Estimates, from a fitted model

Columns: ML-estimated mean atomic volume [Å³]; ML-estimated linear coefficient of thermal expansion [ppm/K]
V₃K₃N₂O₁₂ | 15.26 25.6
BiP (bismuth phosphide) | 25.9 12.0
B₃Co₈Ge₂ | 9.97 11.6
Cu₆La₄S₉O₃₆ | 12.81 10.3
AuC₅S₄F₄ | 17.00 26.2
Cs₀.₇₅Rb₀.₂₅Cl | 35.2 45.8
Yb₂SrAs₂ | 27.6 14.5
Mo₂₁Rb₄Te₂₄ | 27.1 21.1
H₆N₃O₉Tm | 10.60 27.5
In₃Pr₅Br | 29.9 14.6
Ho₃Ge₄NO₁₁ | 13.06 5.4
Mo₂AgNa₃H₁₂O₁₄ | 10.69 23.9
BaTb2O4 | 15.90 10.7
Ti₃Ca₂Cu₂K₂O₁₁ | 12.48 12.0
RhCaCsF₆ | 16.60 19.9
BaSm₁.₄La₀.₆ZnO₅ | 14.87 13.2